Surrogate-model predictions

Q: What does ML-estimated HSE06 hybrid DFT give for interstitial K next to interstitial N in HfO2 (Pca21)?
A: The pairing energy (positive = bound) for K_{i} (q = -1) + N_{i} (q = -1) ⇌ (K_{i}–N_{i}) (q = -2) is 0.46 eV.

Q: What does ML-predicted HSE06 hybrid DFT give for strontium hopping between interstitial positions in SiC (P63mc, no. 186) (4H, q = +2)?
A: The migration barrier is 2.25 eV.